Properties predicted by machine learning for materials that may not exist (not calculations):

Crystal  Theory  Remark  Hole barrier from the first layer into the second [eV]
In0.5Al0.1875Ga0.3125P/InxGa1−xP (x = 0.1875) interface on GaAs0.875P0.125(001)  ML-HSE06 + spin-orbit coupling  this method failed a lab check  -0.17
Al0.3125Ga0.6875As0.9375P0.0625/Al0.6875Ga0.3125As0.375P0.625 interface on In0.25Al0.25Ga0.5As0.3125P0.6875(001)  ML-HSE06 + spin-orbit coupling  this method failed a lab check  0.43